# A fitted model's guesses for real and hypothetical materials

| Formula | Space group | Method | Im ε_inter at ħω = 0.75 eV |
|---|---|---|---|
| La₃AgIn₁₂ | P4/mmm, No. 123 | ML-r²SCAN | 73 |
| La2Au5Zr3 | Pc | ML-r²SCAN | 54 |
| Sr₂MnCoRh₃O₁₂ | P4/mmm, No. 123 | ML-r2SCAN+U | 8 |
| HfPd₆Al₅ | Immm, No. 71 | ML-r²SCAN | 48 |
| Zr₃Sc₃Ga₁₈Pd₄ | Immm, No. 71 | ML-r²SCAN | 39 |
| BaRh₂P₂ | I4/mmm, No. 139 | ML-r²SCAN | 18 |
| ScCo₂BSb | I4mm, No. 107 | ML-r²SCAN | 32 |
| Mn2NiRuN | P4/mmm | ML-r²SCAN | 49 |